Estimated by a model fitted to DFT

Q: What does ML-estimated r2SCAN+rVV10 give for a Sr(111)/ε-TaN-type TaN(11−20) stack (remark: this method has passed no lab check, and failed one on pairs that react)?
A: The work of separation is 1.94 J m-2.

Q: What does ML-estimated r2SCAN+rVV10 give for a Ce(001)/WB(112) stack (remark: this method has passed no lab check, and failed one on pairs that react)?
A: The work of separation is 3.6 J m-2.

Q: What does ML-estimated r2SCAN+rVV10 give for a MgTe₂(100)/BaHBr(001) junction?
A: The work of separation is 0.21 J m-2.

Q: What does ML-estimated r2SCAN+rVV10 give for a LuMg(110)/Ru₂Si(010) junction?
A: The work of separation is 3.87 J m-2.

Task: estimate the ML-estimated r2SCAN+rVV10 result for an As₂O₅(100)/BaO(100) junction.
Answer: work of separation 1.48 J m-2

Q: What does ML-estimated r2SCAN+rVV10 give for a LaN(100)/trigonal GeO₂(01-11) junction?
A: The work of separation is 2.14 J m-2.

Q: What does ML-estimated r2SCAN+rVV10 give for Cmce Ga(100) on Fm-3m YB12(111)?
A: The work of separation is 2.69 J m-2.

Q: What does ML-estimated r2SCAN+rVV10 give for a TaB₂(10-11)/ZrB₁₂(110) junction?
A: The work of separation is 2.97 J m-2.

Task: estimate the ML-estimated r2SCAN+rVV10 result for a Ti₂GaN(0001)/monoclinic BiVO₄(010) junction (remark: this method failed a lab check: work of separation).
Answer: work of separation 4.08 J m-2

Q: What does ML-estimated r2SCAN+rVV10 give for Pnma Ru2Si(010) on I-42d CuGaS2(110) (remark: this method failed a lab check: work of separation)?
A: The work of separation is 1.89 J m-2.

Q: What does ML-estimated r2SCAN+rVV10 give for Tl(0001) on La2SiO5(−101) (X1 oxyorthosilicate structure) (remark: this method failed a lab check: a work of adhesion's change between two substrates)?
A: The work of separation is 0.48 J m-2.

Task: estimate the ML-estimated r2SCAN+rVV10 result for a Nb₂C(100)/Y₂BiO₂(001) junction.
Answer: work of separation 2.36 J m-2

Task: estimate the ML-estimated r2SCAN+rVV10 result for a LaCuO₃(10-14)/ZrB₁₂(110) junction.
Answer: work of separation 4.53 J m-2

Task: estimate the ML-estimated r2SCAN+rVV10 result for a ScSb(100)/YPtSb(100) junction (remark: this method failed a lab check: work of separation).
Answer: work of separation 1.49 J m-2

Q: What does ML-estimated r2SCAN+rVV10 give for Pnma MoO3(100) on Pnnm RuAs2(010)?
A: The work of separation is 0.86 J m-2.

Q: What does ML-estimated r2SCAN+rVV10 give for a Hf₂Si(101)/NbP(001) junction?
A: The work of separation is 4.28 J m-2.